Estimates for ideal, clean interfaces

Task: estimate the surrogate r2SCAN+rVV10 result for K(110) in contact with CaSnO₃(001) (orthorhombic perovskite type) (remark: this method failed a lab check: a work of adhesion's change between two substrates).
Answer: ideal work of separation 1.11 J/m²

Q: What does surrogate r2SCAN+rVV10 give for R3m NiS(11-20) on Im-3m Fe(100)?
A: The ideal work of separation is 2.91 J/m².

Task: estimate the surrogate r2SCAN+rVV10 result for the hexagonal Mg(101̄1)/rhombohedral RbErO₂(0001) interface (remark: this method failed a lab check: work of separation).
Answer: ideal work of separation 0.24 J/m²

Q: What does surrogate r2SCAN+rVV10 give for the hexagonal NbSe₂(0001)/orthorhombic Zr₃AlN(001) interface?
A: The ideal work of separation is 2.55 J/m².

Q: What does surrogate r2SCAN+rVV10 give for Fm-3m Pb(100) on P-43m Cu3TaSe4(100) (remark: this method failed a lab check: work of separation)?
A: The ideal work of separation is 0.74 J/m².

Task: estimate the surrogate r2SCAN+rVV10 result for the orthorhombic CaAg(001)/cubic SrMg(100) interface.
Answer: ideal work of separation 1.4 J/m²

Q: What does surrogate r2SCAN+rVV10 give for P6/mmm TiB2(0001) on Fm-3m PrH2(110)?
A: The ideal work of separation is 2.78 J/m².

Task: estimate the surrogate r2SCAN+rVV10 result for the Mn5Si3-type Y₅Si₃(101̄0)/tetragonal LaOBr(001) interface (remark: this method failed a lab check: work of separation).
Answer: ideal work of separation 0.64 J/m²